Surrogate-model predictions

ML-r2SCAN gives the P_O-V_O pair in charge state +1 in tetragonal SrTiO3 a migration barrier of 1.27 eV.
surrogate r2SCAN gives substitutional Pd on the N sublattice diffusing with a N vacancy in WC-type TaN a migration barrier of 4.9 eV.
estimated r2SCAN predicts that substitutional Na on the Sc sublattice diffusing with a Sc vacancy in charge state -5 in Sc2O3 [Ia-3] (bixbyite) has a migration barrier of 2.34 eV.
ML-predicted r2SCAN gives As_int(+3) in ZnTe [F-43m] (zinc-blende) a migration barrier of 0.99 eV.
ML-predicted r2SCAN gives Cr in interstitial configuration in charge state +2 in SnO2 [P42/mnm] (rutile) a long-range migration barrier of 0.87 eV.
ML-predicted r2SCAN gives H_i carrying total charge +1 in rhombohedral LaAlO3 a rate-limiting migration barrier of 0.46 eV.
ML-r2SCAN predicts that diffusing Cu interstitials with charge -1 in 4H-SiC has a migration enthalpy of 1.76 eV.
ML-HSE06 predicts that Li on the Al site paired with a Al vacancy in charge state -5 in AlAs [F-43m] (zinc-blende) has a diffusion barrier of 1.71 eV.